Estimated by a model fitted to DFT

Formula; Method; Remark; Interfacial work of separation [J/m2]
V2C (110) grown on Nb5Si3 (110); ML-estimated r²SCAN+rVV10; -; 4.8
Nb (110) grown on Nb5Te4 (110); ML-estimated r²SCAN+rVV10; -; 2.23
V3Sb (110) grown on InTe (110); ML-estimated r²SCAN+rVV10; -; 3.08
I41/amd MoB(001) on Pmn21 Te2SO7(010); ML-estimated r²SCAN+rVV10; this method failed a lab check: work of separation; 0.67
PtSe2 (0001) grown on NbSb2 (10-1); ML-estimated r²SCAN+rVV10; -; 0.42
P63/mmc Ru(0001) on Pnma CoB(110); ML-estimated r²SCAN+rVV10; -; 4.72
LaRh2 (111) grown on ZrMo2 (111); ML-estimated r²SCAN+rVV10; -; 4.7
Pt3Sn(111) on ZrSiO4(101) (zircon structure); ML-estimated r²SCAN+rVV10; this method failed a lab check: a work of adhesion's change between two substrates; 1.3
Ti (0001) grown on Xe (100); ML-estimated r²SCAN+rVV10; this method failed a lab check: work of separation; 0.2
Cmcm TiSi2(010) on Pm-3m RuAl(110); ML-estimated r²SCAN+rVV10; -; 4.4
Zr2Se (100) grown on LaNi2 (110); ML-estimated r²SCAN+rVV10; -; 2.16
Pnma GeSe(001) on Cmc21 Cs2S3(010); ML-estimated r²SCAN+rVV10; -; 0.31
NiB (010) grown on Sn (100); ML-estimated r²SCAN+rVV10; -; 1.71
Ga3PO7 (11-20) grown on BaS (100); ML-estimated r²SCAN+rVV10; -; 1.77
Au (100) grown on AuSn4 (110); ML-estimated r²SCAN+rVV10; -; 1.86
TiB (001) grown on Li (100); ML-estimated r²SCAN+rVV10; -; 2.47